Properties predicted by machine learning

ML-r2SCAN+U+rVV10 run on Cs3ZnMn2Br9 (R3m) finished: predicted least direct gap = 3.06 eV
ML-r²SCAN run on orthorhombic Ba1 F4 H2 O2 Se1 (Pmn21, #31) finished: electron density of states mass = 8.2 m_e